The following values are all machine-learning estimates of the named functional's results, rather than calculations or measurements. Some random noise has been added.

This section concerns the Cu-on-Si substitution immediately neighbouring O at a site normally held by Ge in SiGe (F-43m), whose pair binding energy (neutral charge states, negative if unbound) in ML-HSE06 is about 1.8 eV.
The short answer is that the ML-HSE06 binding energy (separated minus paired, all defects neutral) for the first-neighbour pair formed by Na at an interstitial site and Sc at a site normally held by Si in SiGe (F-43m) is about 1.4 eV.
Property: neutral-state binding energy; system: In at a site normally held by Si immediately neighbouring one S atom in an interstitial position in SiGe; ML-HSE06 value: about 0.57 eV.
The ML-HSE06 functional places the total association energy (energy released when the vacancy and all dopants come together, all species neutral) for a vacancy whose nearest neighbours include two P and one S in silicon at 6.2 eV.
Density functional theory with ML-HSE06 puts the interstitial trapping energy for a vacancy whose nearest neighbours include four Te in Ge after capturing interstitial Ni (remark: all defects neutral) at about 1.33 eV.
System: SiGe with Cd occupying one Ge site sitting right next to the W_i defect; functional: ML-HSE06; defect-pair binding energy (all species neutral, positive for attraction): about 1.7 eV.
The ML-HSE06 number for the defect-pair binding energy of an interstitial W atom and a single Ba atom replacing Si on neighbouring sites in SiGe, ordered as zinc blende (the real alloy is random) (remark: all defects neutral) is 2.4 eV.
For the vacancy-dopant cluster TeSn3V in Si (Fd-3m), the total complex binding energy (summed formation energies of the neutral constituents minus that of the neutral cluster) at the ML-HSE06 level of theory is 4.9 eV.
For a single Nb interstitial and the Zr_i defect in adjacent positions in the silicon lattice, the binding energy (energy released when two neutral defects form a neutral pair) at the ML-HSE06 level of theory is 1.3 eV.
The defect binding energy (pair and separate parts all uncharged, positive means bound) that ML-HSE06 assigns to C at a site normally held by Si next to a single O interstitial in SiGe (F-43m) is about 0.8 eV.
Entry for the Pt_i defect next to La on the Si sublattice in SiGe: ML-HSE06 pair binding energy (energy of the isolated neutral defects minus that of the neutral pair) = about 1.94 eV.
